Estimates, from a fitted model

# ML-estimated highest phonon frequency [THz]; ML-estimated bulk modulus [GPa]; ML-estimated volume per atom [Å³]
Ag6ZnBr8 = 5.71 26.1 26.6
Rb2CoW2O8 = 28.6 54 16.10
Y2Te3 = 5.35 39.1 33.5
RbSePdAl1.98Ga0.02 = 11.0 39.8 23.5
CeTi3Co2P8 = 13.7 138 15.14
BaCe2S4 = 9.01 61 25.7
Sc2GeHg3I3Br2 = 8.55 22.2 30.9
V2Cu = 9.88 172 13.17
NaAgSe = 5.41 40.6 21.8
CsPOF4 = 32.8 15.2 17.88
BiGa4O12Sc3 = 22.7 171 11.44
Ba2MgF6 = 14.6 62 15.05
Na2YV5O13 = 28.4 75 12.61
BTe = 31.2 37.9 21.2
HClO = 74.9 8.4 16.41
INaO2 = 20.9 30.1 17.27